Calculated results with some random noise added

## β-Si3N4 (space group P63/m), complex of interstitial oxygen and interstitial oxygen
approximate HSE06 results
remark: O_i–O_i can rearrange into a lower defect
charge-neutral pair binding energy: 1.6 eV

## zinc-blende SiGe, nearest-neighbour pair of F at an interstitial site and the O interstitial, an ordered alloy
approximate HSE06 results
remark: F_i(+1) can rearrange into a lower defect; F_i can rearrange into a lower defect
defect-pair binding energy for F_i(+1) + O_i(0) → F_i–O_i(+1): 0.75 eV

## α-Al2O3, one Ti atom in place of a host Al atom directly beside one C atom in place of a host Al atom
approximate HSE06 results
stabilization energy of the pair in C_Al(+1) + Ti_Al(+1) → C_Al–Ti_Al(+2): 0.97 eV

## zinc-blende AlAs, Be on Al's site next to Be on Al's site
approximate HSE06 results
defect-pair binding energy for Be_Al(-1) + Be_Al(-1) + 2 h⁺ → Be_Al–Be_Al(0): 0.43 eV

## baddeleyite-type HfO2, interstitial H as a nearest neighbour of S occupying one O site
approximate HSE06 results
remark: a level of S_O–H_i may be missing
binding energy (positive if they attract) (S_O(+2) + H_i(+1) → S_O–H_i(+3)): -0.16 eV

## monoclinic ZrO2, nearest-neighbor pair of a Si atom occupying a Zr site and C in place of one O atom
approximate HSE06 results
remark: the host may rearrange around C_O–Si_Zr(+6); C_O–Si_Zr(+6) may not be converged; C_O(+6) may not be converged
stabilization energy of the pair in C_O(+6) + Si_Zr(0) → C_O–Si_Zr(+6): 2.16 eV

## germanium, aluminum on the germanium site next to a gallium atom occupying a germanium site
approximate HSE06 results
pair binding energy at total charge -2: -1.13 eV

## hafnon, HfSiO4, La occupying one Hf site next to substitutional La on the Hf site
approximate HSE06 results
charge-conserving binding energy for La_Hf(0) + La_Hf(0) → La_Hf–La_Hf(0): 0.17 eV